# Predictions of a model fitted to DFT (not first-principles results)

We ran ML-r2SCAN meta-GGA on HgPtP2O7 (C2/c) (at 300 K) and found that its frequency below which heat is carried (90%) is 296 cm-1.
We ran ML-r2SCAN meta-GGA on Ba3Sc2Ge4O14 (P321) (at 300 K) and found that its frequency below which heat is carried (90%) is 146 cm-1.